- non-crystalline Ge0.62Sn0.38O2: ML-r²SCAN+rVV10 (remark: a learned potential made the glass) formation energy per atom (E_form) -1.7 eV/atom
- non-crystalline In0.48W0.25Zn0.19Sn0.08O1.82: ML-r²SCAN+rVV10 (remark: a learned potential made the glass) formation energy per atom (E_form) -1.9 eV/atom